Within ML-r²SCAN, Ge and V on each other's sites in V3GeC (space group Cmcm) (charge: 0) is found to have an energy to exchange two nearby atoms of 4.48 eV.
Within ML-r²SCAN, paired Ti-on-Sr and Sr-on-Ti antisites in Sr₇Ti₆O₂₁ (space group R3̄) (charge: 0) is found to have an energy to exchange two nearby atoms of 3.35 eV.
Ni and V on each other's sites in Nb2V3Ni (space group R-3m) (charge: 0) was studied in ML-r²SCAN, where its energy to exchange two nearby atoms equals 0.41 eV.
Paired Mn-on-Si and Si-on-Mn antisites in Nb₄MnSi (space group P4/mcc) (charge: 0) was studied in ML-r²SCAN, where its energy to exchange two nearby atoms equals 0.56 eV.
Tc and Rh on each other's sites in Tc5FeRh2 (space group Amm2) (charge: 0) was studied in ML-r²SCAN, where its energy to exchange two nearby atoms equals -0.03 eV.
Paired In-on-Mg and Mg-on-In antisites in Mg₂Rh₅InB₂ (space group P4/mbm) (charge: 0) was studied in ML-r²SCAN, where its energy to exchange two nearby atoms equals 1.01 eV.
Paired B-on-Fe and Fe-on-B antisites in YScFe₂B₈ (space group P6̄) (charge: 0) was studied in ML-r²SCAN, where its energy to exchange two nearby atoms equals 3.82 eV.
K and La on each other's sites in KLa2TaO6 (space group C2/m) (charge: 0) was studied in ML-r²SCAN, where its energy to exchange two nearby atoms equals 1.20 eV.
Within ML-r²SCAN, F and P on each other's sites in Ca(PF6)F (space group P-1) (charge: 0) is found to have an energy to exchange two nearby atoms of 9.24 eV.
Ni and Ca on each other's sites in Ca3Ni (space group Pnma) (charge: 0) was studied in ML-r²SCAN, where its energy to exchange two nearby atoms equals 2.60 eV.
Na and Co on each other's sites in NaCoPtO4 (space group Imma) (charge: 0) was studied in ML-r²SCAN, where its energy to exchange two nearby atoms equals 2.35 eV.
Co and Si on each other's sites in Sc4Co4Si3Ge3 (space group Pca21) (charge: 0) was studied in ML-r²SCAN, where its energy to exchange two nearby atoms equals 2.07 eV.